These calculated values have been blurred a little, so none is exact.

The approximate r²SCAN+rVV10 number for the interface separation energy of NbN (10-11) (P-6m2) on top of Y2MoO6 (110) (C2/c) (remark: this method failed a lab check: work of separation) is about 3.45 J/m2.
Next is Mg in place of Ge or Si at the interface of Si0.5Ge0.5 on Si(111) (0.65×10¹⁴ per cm²) (remark: the alloy is an ordered stand-in), where approximate r2SCAN puts the E_seg (from bulk Si) at about -0.46 eV.
The entry for the interface of Al0.375Ga0.625As0.625P0.375 with AlAs1−xPx (x = 0.4375) grown on GaAs(001) records the approximate HSE06+SOC conduction band offset E_c(AlAs0.5625P0.4375) − E_c(Al0.375Ga0.625As0.625P0.375) as -0.48 eV.
When an interstitial fluorine atom at the interface of In0.5Ga0.5P grown on (001)-oriented GaAs (sheet concentration of 0.78×10¹⁴ atoms/cm²) is treated with approximate r2SCAN, the energy to transfer the dopant from the In0.5Ga0.5P interior to the interface is about -0.2 eV.
The energy to transfer the dopant from the Si0.5Ge0.5 interior to the interface obtained with approximate r2SCAN for the copper interstitial defect at the interface formed by Si0.5Ge0.5 on the (001) face of germanium (sheet concentration of 1.55×10¹⁴ atoms/cm²) (remark: another sort of site lies lower; the alloy is an ordered stand-in) is 0.03 eV.
With approximate HSE06, the metastable E_CBM - E(2-/-) for a vacant O site adjacent to N at the O position in hafnon (hafnium orthosilicate) is about -0.2 eV.
For the metastable E(0/+) - E_VBM of a vacant O site adjacent to S at the O position in alpha-quartz silicon dioxide, approximate HSE06 yields 2.08 eV.
The table lists the approximate r²SCAN+rVV10 with HSE06 band edges p-type barrier height for an Y3Ge5 (010) (Fdd2)/SiO2 (10-10) (P3_221) stack (remark: this method failed a lab check: a barrier's change between two metals on one substrate) as 4.98 eV.
With approximate r²SCAN+rVV10 with HSE06 band edges, the valence band offset E_v(phosphorene) − E_v(GaGeTe) for GaGeTe on phosphorene (remark: this method failed a lab check: barrier for holes) is about -0.49 eV.
The approximate HSE06 functional places the E_bind (neutral defects, > 0 is attractive) for C at the N position adjacent to C at the N position in h-boron nitride (P6_3/mmc) at about -0.63 eV.
For the upper-bound estimate of the three-dimensional migration energy barrier for interstitial N (N_i) diffusion in bulk 2H-tungsten diselenide (P6_3/mmc, net charge 0, unpaired electrons: 1), the approximate r2SCAN value is 3.20 eV.
